Q: What does ML-r²SCAN give for Ga3FeAu2 [Cmmm, #65]?
A: The free-carrier plasma frequency is 4.41 eV.

Q: What does ML-r²SCAN give for LaAu2Zn2 [I4/mmm, #139]?
A: The free-carrier plasma frequency is 5.63 eV.

Q: What does ML-r²SCAN give for NbPdAl2 [Cmcm, #63]?
A: The free-carrier plasma frequency is 3.63 eV.

Task: estimate the ML-r2SCAN+rVV10, from the Fermi surface result for Y9Sn4S10 [Cm, #8].
Answer: direction-averaged plasma frequency 2.91 eV